Estimates, from a fitted model

ML-estimated highest optical mode frequency [cm-1]:
CORbS 1774
In<sub>0.184</sub>Ge<sub>0.4</sub>Bi<sub>0.016</sub>TePb<sub>0.4</sub> 167
SnFeZrHfO<sub>7</sub> 774
cubic Ca<sub>0.97</sub>Eu<sub>0.03</sub>B<sub>6</sub> [Pm-3m, #221] 1317
VMoSb<sub>5</sub> 278
SrSF 506
NiHf<sub>2</sub>S<sub>3.8</sub>Se<sub>0.2</sub> 368
Sm0.8Pr0.2 122
FeCrSr<sub>2</sub>O<sub>5</sub> 731
MnAs<sub>2</sub>Se<sub>4</sub> 278
WCoCd<sub>2</sub>O<sub>6</sub> 786
ZnCs2F4 421
scandium monochloride (ScCl) 286
FeGaGd<sub>2</sub>S<sub>6</sub> 386
Ga<sub>0.89</sub>In<sub>0.11</sub>CuS<sub>2</sub> 373
KSi2Ag [P4/mmm] 581
La6Ce6CuTe16S6 249
KBa2IO6 722
PbIr<sub>2</sub>Cs<sub>5</sub>F<sub>15</sub> 572
GeTe<sub>0.9</sub>S<sub>0.1</sub> 196
K<sub>2</sub>NiW<sub>2</sub>O<sub>8</sub> 965
Ba<sub>5</sub>CdB<sub>2</sub>WO<sub>12</sub> 1253
Cr<sub>2</sub>CaCO<sub>6</sub> 1345
Cu0.8Mn0.2Cl 242
AlGeTe 402
TcNa<sub>2</sub>F<sub>6</sub> 634
NdW3Cl21 463
Be0.77Ba0.23CuO2 [P4/mmm] 862
RbIr2Au 227
CrCa<sub>4</sub>O<sub>6</sub> 662
IrNi 209
Zn<sub>2</sub>Ge 188